compound  space group  method  remark  result
AgF₆LiTc  P3̄1c  ML-DFT (r2SCAN)  -  mean electron effective mass 23.0 electron masses
amorphous Hf45Mg24Sr19La12 oxide  -  ML-r2SCAN with HSE06's shift  a learned potential made the glass; this method failed a lab check  estimated Tauc gap 5.47 eV